Estimated by a model fitted to DFT

1. ZnTe (zinc telluride), Fe(i) diffusion, 3+ charge state: estimated DFT-r2SCAN migration barrier 0.9 eV